Neural-network predictions for possibly hypothetical materials:

When Lu$_{3}$Ni$_{2}$Ge$_{3}$ (space group Cmcm, No. 63) is calculated with ML-r2SCAN, the volume is 17.8 A^3/atom. We ran ML-r2SCAN+rVV10 on HgBiAs (space group Cmcm, No. 63) and found that its average interband contribution to Im(ε) in the 800–2500 nm range is 64.5. When Zr$_{2}$NbP (space group P2$_{1}$/m, No. 11) is calculated with ML-r2SCAN, the real part of the dielectric constant at a wavelength of 633 nm is 1.3. We ran ML-r2SCAN+rVV10 on BaIn$_{2}$GeS$_{6}$ (space group P2$_{1}$, No. 4) and found that its predicted direct band gap with SOC is 2.46 eV. When Y$_{2}$CuIr$_{4}$Ge$_{3}$ (space group P$\bar{4}$m2, No. 115) is calculated with ML-r2SCAN, the minimum unscreened plasma energy over polarizations is 2.71 eV. We ran ML-r2SCAN on scheelite-type LiBiF$_{4}$ and found that its hole effective mass along the c axis is 3.8 mₑ. We ran ML-r2SCAN on Ga10Pt19Au4 (space group P-1) and found that its largest intraband plasma frequency is 3.83 eV. When NbNi$_{3}$Al$_{2}$ (space group P4/mmm, No. 123) is calculated with ML-r2SCAN, the N(E$_{F}$) is 0.62 per eV per atom. When MgZn$_{3}$TeS$_{3}$ (space group P3m1, No. 156) is calculated with ML-r2SCAN+rVV10, the predicted a$_{V}$ (lowest direct gap) is -2.02 eV. We ran ML-r2SCAN on Ca3Ga2RuO8 (space group P-3m1) and found that its energy offset between the first and second valence bands is 0.690 eV. We ran ML-r2SCAN+U on Mn$_{9}$In$_{2}$Si$_{8}$O$_{24}$(OH)$_{8}$ (space group P$\bar{1}$, No. 2) and found that its m*$_{DOS}$ (electrons) is 0.43 mₑ. We ran ML-r2SCAN on NbLa$_{4}$ (space group C2/m, No. 12) and found that its absorptive part of the interband relative permittivity at 0.5 eV is 103. We ran ML-r2SCAN on Ti$_{2}$Hg$_{15}$As$_{16}$P$_{3}$ (space group I4/mmm, No. 139) and found that its minimum plasma frequency is 1.13 eV. When LaRh$_{12}$B$_{6}$ (space group R$\bar{3}$m, No. 166) is calculated with ML-r2SCAN, the 11 component of the elastic stiffness tensor in Voigt notation is 352 GPa. We ran ML-r2SCAN on VCu3Ir9Pd2 (space group R-3m) and found that its transverse sound velocity is 2.74 km s⁻¹. We ran ML-DD-RSH-CAM on Cr$_{\mathrm{Ti}}$ in TiSnO$_{4}$ (space group Cm, No. 8) (remark: further charges may be stable) and found that its E$_{c}$ − ε(0/−) is 2.12 eV.